Estimates, from a fitted model

Columns: ML-estimated average atomic volume [Å³]; ML-estimated coefficient of thermal conductivity [W m⁻¹ K⁻¹]; ML-estimated shear modulus [GPa]
C₂CoEr₀.₉₈Tm₀.₀₂ = 11.75 11.2 100
YSi₂Tc₂ = 16.56 23.2 80
NaYRe4H8O20 = 12.82 1.72 15
KYb₂ClO₅ = 15.01 2.06 29
KH₂Se₃ClO₃ = 18.23 1.05 9
Tl4NiAs2Se11S = 26.7 0.475 11
Ni2ZnNAs = 12.22 17.4 56
monoclinic Na₂HfTeO₆ (P2₁/c) = 11.84 3.46 90
RbEuW₂O₈ = 14.01 3.08 43
Tl₆Mn(TeO₅)₂ = 17.14 1.00 22
EuGe₆N₉ = 12.83 11.8 80
CsP₂PtO₇F = 15.17 2.50 23
Sr₈Tm₇Nb₃O₂₆ = 14.13 1.66 73
MgTe4F5 = 20.6 1.68 17
K3Bi1.95Sb0.05Br9 (P63/m) = 35.6 0.318 6.8
KH₆C₆NCl₂O = 12.77 1.48 5.5
Rb2SnI3.89Cl2.11 (Fm-3m) = 38.2 0.464 5.4
Cu₃As₄H₈N₂O₁₂F₄ = 10.75 1.43 16
hexagonal K₃As₀.₉₇P₀.₀₃ (P6₃/mmc) = 37.2 1.14 6.8
BaSe₂O₃ = 19.34 1.61 18
IrSiSm = 19.25 9.8 38
Ti(Fe3Sn2)2 = 15.55 5.3 54
CuH₄Ta₅INCl = 14.04 6.6 38
Ca₂TiKBi₆ = 30.7 7.0 16
Cd₃Ag₂S₄ = 22.8 1.17 17
Dy₃CoO₇ = 12.44 2.36 70
monoclinic V₂Hg₃O₈ (P2₁/c) = 13.92 1.67 22
H₅AuC₆S₂N₂ = 12.90 2.06 6.1
GdGeBO₅ = 11.22 3.49 70
K₃FeF₆ = 16.42 2.13 17
Ca6Co5O15 = 11.61 2.52 54
GeAlGaO₄ = 13.67 2.99 37